amorphous SiO2/HfO2 with a mixed-oxide dipole layer (50% Ba, 50% Pa) by ML-DFT-r2SCAN (remark: a learned potential made the glass; this method failed a lab check; the HfO2 is largely crystalline) -> V_t shift -0.688 V
Sr2AuGa3 in P-6m2, #187 by ML-DFT-r2SCAN -> ω_p 4.37 eV
Rb3PuCl6 in P2_1/c, #14, 300 K by ML-r²SCAN+U+rVV10 -> lattice contribution to thermal conductivity in the isotopically pure limit 0.43 W/(m K)
Cu3ZnPo4 in I-42m, #121, Vac_Po^× center, Po-rich growth conditions by ML-DFT-r2SCAN -> defect formation energy 1.10 eV
GaAs1−xSbx (x = 0.5625)/aluminum antimonide heterostructure, strained to GaP0.1875Sb0.8125 (110) by ML-HSE06 + SOC (remark: this method failed a lab check) -> VBO (GaAs0.4375Sb0.5625 − AlSb) 0.07 eV
Al2NiMoPd2O10 in Pnma, #62 by ML-GW (G0W0 from r²SCAN) -> predicted energy gap 1.34 eV
amorphous La2O3-doped TiO2 (17 mol% La2O3) by ML-r²SCAN with HSE06's shift (remark: a learned potential made the glass; this method failed a lab check) -> predicted Tauc gap 4.26 eV
N impurity in Au at T = 600 K by ML-DFT-r2SCAN -> free energy of grain boundary segregation -0.33 eV
Ca3InF9 in Pnma, #62, F_i center by ML-DFT-HSE06 (remark: further charges may be stable) -> (+1/0) level relative to the valence band maximum 0.78 eV
titanium aluminide (101) on a wurtzite-structured aluminum nitride (10−10) substrate by ML-r²SCAN+rVV10 with HSE06 band edges -> Schottky barrier to the conduction band 2.65 eV
Sc4AgIr5 in P4/mmm, #123 by ML-DFT-r2SCAN -> G-modulus 75 GPa
GaAs0.8125Sb0.1875/In0.125Ga0.875As on Ge(110) by ML-HSE06 + SOC (remark: this method failed a lab check) -> CBO (In0.125Ga0.875As − GaAs0.8125Sb0.1875) -0.15 eV
ordered Sn0.5Ge0.5Te in P2_1/c, #14, temperature: 300 by ML-r²SCAN+rVV10 -> isotope-pure κ_ph at room temperature, averaged over directions (BTE, r2SCAN) 1.21 W/(m K)
Zn5(BO3)3F in Pnma, F vacancy by ML-DD-RSH-CAM (remark: further charges may be stable) -> acceptor ionization energy (0/-1) 6.23 eV
amorphous La74Si26 oxide by ML-DFT-r2SCAN (remark: a learned potential made the glass) -> predicted band gap including tail states 4.18 eV
(100) La2Zn2S5 surface in Pnma, #62, from the bulk band edges by ML-DFT-r2SCAN -> ionization potential (IP) 5.43 eV
SbSnMoO6 in P4_2nm, #102 by ML-r²SCAN+U -> electron band mass 0.33 m_0
Mg0.125Cd0.125Zn0.75O/MgxZn1−xO (x = 0.3125) heterostructure, strained to AlN (0001) by ML-HSE06 + SOC (remark: this method failed a lab check) -> VBO (Mg0.125Cd0.125Zn0.75O − Mg0.3125Zn0.6875O) 0.24 eV
film of largely disordered Pt3Y on amorphous zirconia, with 2 interfacial O atoms per nm² by ML-DFT-r2SCAN (remark: a learned potential made the glass; this method failed a lab check) -> effective gate work function φ_m,eff 4.55 eV
Zn4Au5 in Cmmm, Au and Zn on each other's sites, charge: 0 by ML-DFT-r2SCAN -> formation energy of a pair of neighbouring anti-site defects 0.06 eV
NaLi2BP2O8 in P-1, #2 by ML-DFT-r2SCAN -> static relative permittivity 6.05
zinc(0001) on a B-terminated CuAl2-structured ditungsten boride (001) substrate by ML-r²SCAN+rVV10 (remark: this method failed a lab check) -> W_sep 1.98 J/m²
amorphous W44N56 by ML-DFT-r2SCAN (remark: a learned potential made the glass) -> formation energy per atom (E_form) -0.23 eV/atom
Al4Ge3O12 in P21212 by ML-r²SCAN+U (remark: without LO-TO splitting) -> highest optical phonon frequency at Γ 935 cm⁻¹